# Approximate values from a learned model for real and hypothetical materials (not first-principles results)

With ML-r2SCAN+rVV10, we obtain for Gd2SO2 (space group Immm) a largest sphere-integrated spin magnetisation of 6.93 Bohr magnetons.
Calculations on Ag2RuC4 (space group Pnma, #62) with ML-r2SCAN meta-GGA yield a largest sphere-integrated spin magnetisation of 0.40 Bohr magnetons.
With ML-r2SCAN+U, we obtain for CaNiCo2F8 (space group Cmmm, #65) a largest sphere-integrated spin magnetisation of 2.60 Bohr magnetons.
Calculations on Mo2NbMg6 (space group P6/mmm, #191) with ML-r2SCAN meta-GGA yield a largest sphere-integrated spin magnetisation of 0.75 Bohr magnetons.